Within ML-r2SCAN+U, a neutral O vacancy defect in SrNi₃(CO₃)₄ (R32) (O-rich) is found to have a defect formation enthalpy ΔH_f of 4.56 eV.
A neutral Sn vacancy defect in ZnSnO₃ (R3c) (Sn-rich) was studied in ML-DFT-r2SCAN, where its defect formation enthalpy ΔH_f equals 10.62 eV.
Within ML-DFT-r2SCAN, a neutral O vacancy defect in Ni₂TiO₄ (Fd3̄m) (O-rich) is found to have a defect formation enthalpy ΔH_f of 5.36 eV.
Within ML-DFT-r2SCAN, a neutral Nb vacancy defect in Nb₄ZnC₂Sb (P6̄m2) (Nb-rich) is found to have a defect formation enthalpy ΔH_f of 2.55 eV.
A neutral O vacancy defect in La₄SnBiON (Pmn2₁) (O-rich) was studied in ML-DFT-r2SCAN, where its defect formation enthalpy ΔH_f equals 6.45 eV.
A neutral S vacancy defect in SmEr₃S₆ (P2₁/m) (S-rich) was studied in ML-r2SCAN+rVV10, where its defect formation enthalpy ΔH_f equals 3.74 eV.
Within ML-DFT-r2SCAN, a neutral C vacancy defect in UNbC₂ (Pnma) (C-rich) is found to have a defect formation enthalpy ΔH_f of 1.61 eV.
Within ML-DFT-r2SCAN, a neutral vanadium vacancy defect in VPd₃Si₄ (P2₁/m) (V-rich) is found to have a defect formation enthalpy ΔH_f of 2.19 eV.
A neutral Te vacancy defect in IrTe₂ (C2) (Te-rich) was studied in ML-r2SCAN+rVV10, where its defect formation enthalpy ΔH_f equals 2.53 eV.
A neutral O vacancy defect in trirutile Ta₂VO₆ (O-rich) was studied in ML-r2SCAN+U, where its defect formation enthalpy ΔH_f equals 6.73 eV.
Within ML-DFT-r2SCAN, a neutral Cd vacancy defect in Rb₂MgCdF₆ (Fm3̄m) (Cd-rich) is found to have a defect formation enthalpy ΔH_f of 8.65 eV.
Within ML-DFT-r2SCAN, a neutral O vacancy in BaSrMgMoO6 (F-43m) (O-rich) is found to have a defect formation enthalpy ΔH_f of 4.90 eV.
Within ML-DFT-r2SCAN, a neutral O vacancy defect in NaPaO₃ (Pm3̄m) (O-rich) is found to have a defect formation enthalpy ΔH_f of 6.17 eV.
A neutral Ca vacancy defect in CaPdGe (Pnma) (Ca-rich) was studied in ML-DFT-PBEsol, where its defect formation enthalpy ΔH_f equals 2.94 eV.
Within ML-DFT-r2SCAN, a neutral N vacancy defect in CuZr₂N₃ (R3̄m) (N-rich) is found to have a defect formation enthalpy ΔH_f of 3.00 eV.
A neutral O vacancy defect in RbNbTeO₆ (Ima2) (O-rich) was studied in ML-DFT-r2SCAN, where its defect formation enthalpy ΔH_f equals 2.35 eV.
A neutral Cu vacancy defect in C15b MgCu₄Sn (Cu-rich) was studied in ML-DFT-r2SCAN, where its defect formation enthalpy ΔH_f equals 0.85 eV.
A neutral O vacancy defect in LaGaO₃ (Pnma) (O-rich) was studied in ML-DFT-r2SCAN, where its defect formation enthalpy ΔH_f equals 5.67 eV.
A neutral Rh vacancy defect in Rh₃Ge (Pm3̄m) (Rh-rich) was studied in ML-DFT-r2SCAN, where its defect formation enthalpy ΔH_f equals 1.18 eV.
Within ML-DFT-r2SCAN, a neutral B vacancy defect in B₁₃Mn₂ (R3̄m) (B-rich) is found to have a defect formation enthalpy ΔH_f of 1.46 eV.
Within ML-DFT-r2SCAN, a neutral O vacancy defect in Cs₂Ge₃O₇ (P2₁/m) (O-rich) is found to have a defect formation enthalpy ΔH_f of 3.10 eV.
A neutral O vacancy in Y2Mo2O7 (I41/a) (O-rich) was studied in ML-DFT-r2SCAN, where its defect formation enthalpy ΔH_f equals 5.07 eV.
Within ML-DFT-r2SCAN, a neutral Mg vacancy defect in Mg₂PtGa₂ (C2/m) (Mg-rich) is found to have a defect formation enthalpy ΔH_f of 1.46 eV.
Within ML-r2SCAN+rVV10, a neutral Te vacancy defect in Ge₃Te₄ (R3̄m) (Te-rich) is found to have a defect formation enthalpy ΔH_f of 0.85 eV.
Within ML-DFT-r2SCAN, a neutral Ir vacancy defect in Co₂NiIrGa₄ (R3̄m) (Ir-rich) is found to have a defect formation enthalpy ΔH_f of 0.79 eV.
A neutral Bi vacancy defect in Sr₃BiSi₄ (Immm) (Bi-rich) was studied in ML-r2SCAN+rVV10, where its defect formation enthalpy ΔH_f equals 1.12 eV.
Within ML-DFT-r2SCAN, a neutral Al vacancy defect in HfAlB₄ (Pbam) (Al-rich) is found to have a defect formation enthalpy ΔH_f of -0.06 eV.
A neutral F vacancy in BaAgSeF (P4/nmm) (F-rich) was studied in ML-DFT-r2SCAN, where its defect formation enthalpy ΔH_f equals 6.48 eV.
A neutral Co vacancy defect in Co₃HfIr₄ (P4/mmm) (Co-rich) was studied in ML-DFT-r2SCAN, where its defect formation enthalpy ΔH_f equals 1.52 eV.
Within ML-DFT-r2SCAN, a neutral Sb vacancy defect in In₁₂Sn₃Sb (P4/mmm) (Sb-rich) is found to have a defect formation enthalpy ΔH_f of 0.42 eV.
Within ML-DFT-r2SCAN, a neutral N vacancy defect in Ti₄VAl₂CN₂ (R3m) (N-rich) is found to have a defect formation enthalpy ΔH_f of 4.13 eV.
Within ML-r2SCAN+rVV10, a neutral S vacancy in SnS2 (C2/m) (S-rich) is found to have a defect formation enthalpy ΔH_f of 1.86 eV.